Estimated by a model fitted to DFT

Within ML-predicted r2SCAN+rVV10, Cr(110) on OsB2(210) (ruthenium diboride structure) (remark: this method has passed no lab check, and failed one on pairs that react) is found to have a work of separation of 4.1 J/m².